| crystal | space group | method | solar-weighted absorptance of an optically thick sample [%] |
|---|---|---|---|
| BaNi2Ga2 | P4/nmm | ML-r2SCAN | 37 |
| Y3Ti8NbNi6Ge9 | R-3m | ML-r2SCAN | 49 |
| CeC3Ag7 | R-3c | ML-r2SCAN | 45 |
| BaSc3Au3 | Cmcm | ML-r2SCAN | 43 |
| LaIrSi | P63/mmc | ML-r2SCAN | 42 |
| Y4CuNi2Ba | R-3m | ML-r2SCAN | 44 |
| Nb5Bi4Sb6Pd5 | P-6m2 | ML-r2SCAN | 45 |
| Sr2Ni4NaP3 | P-4m2 | ML-r2SCAN | 48 |
| NdMnGa4 | Cmcm | ML-r2SCAN | 37 |
| Ru2Pd2Ir | Immm | ML-r2SCAN | 20 |
| Hf2Cu3In | P4/mmm | ML-r2SCAN | 44 |
| Ce2Ni3As2P2Pd3 | C2/m | ML-r2SCAN | 47 |
| Hf6Zr4Zn2Fe3Ir3 | P4mm | ML-r2SCAN | 44 |
| Y4CuTi2Ga | R-3m | ML-r2SCAN | 46 |
| Ca3Ag8Zn3 | Immm | ML-r2SCAN | 20 |
| LaScTe2 | R-3m | ML-r2SCAN+rVV10 | 52 |